# Machine-learning estimates (not calculations)

ML-r²SCAN run on Ni6Co5Ir (Cmmm) finished: predicted band gap = 0.00 eV
ML-r²SCAN+rVV10 with HSE06 band edges run on PbSe(100) [Fm-3m] deposited on Si2N2O(010) [Cmc21], fit 4 finished: valence offset (film less substrate) = 1.95 eV
ML-r²SCAN+U run on Mn3CdSn2F12 (Cmm2) finished: predicted band gap = 3.20 eV
ML-r²SCAN+rVV10 run on Ca2HfS4 (Pbam) finished: formation energy = -2.19 eV per atom
ML-r²SCAN+rVV10 run on Ca2PbCl6 (P-31m) finished: mean electron effective mass = 1.26 electron masses
ML-r²SCAN+rVV10 run on amorphous Si42Fe21Ge19Ca18 oxynitride with 30% N (remark: a learned potential made the glass) finished: density = 3.53 g/cm³
ML-r²SCAN run on CsVTeO6 (Ima2) finished: formation energy = -1.89 eV per atom
ML-r²SCAN+rVV10 run on melt-quenched amorphous Ge–P–Se (30 at.% Ge, 41 at.% P and 29 at.% Se) (remark: a learned potential made the glass) finished: density = 3.98 g/cm³